Estimated by a model fitted to DFT

ML-hybrid DFT (HSE06) gives a complex of a substitutional Ga atom and a substitutional K atom (Ga$_{\mathrm{Si}}$–K$_{\mathrm{Si}}$) in Si-I (remark: shallow levels aren't counted) a transition level above valence band (0/-1) of 0.92 eV.

ML-estimated hybrid DFT (HSE06) predicts that a complex of a Sc atom occupying a Mo lattice site and a Se atom occupying a S lattice site (Sc$_{\mathrm{Mo}}$–Se$_{\mathrm{S}}$) in 2H-MoS$_2$ has a binding energy (positive if they attract) (Sc_Mo(-1) + Se_S(0) → Sc_Mo–Se_S(-1)) of 0.02 eV.

ML-estimated hybrid DFT (HSE06) gives a complex of a Fe atom occupying a Zr lattice site and a W atom occupying a Hf lattice site (Fe$_{\mathrm{Zr}}$–W$_{\mathrm{Hf}}$) in ordered Hf$_{0.5}$Zr$_{0.5}$O$_2$ [Pc, no. 7] (an ordered alloy) (remark: shallow levels aren't counted) a transition level above valence band (+2/+1) of 0.84 eV.

ML-estimated hybrid DFT (HSE06) gives S on O's site next to interstitial F in alpha-quartz SiO2 [P3221] (remark: shallow levels aren't counted) a transition level above valence band (+3/+2) of 0.12 eV.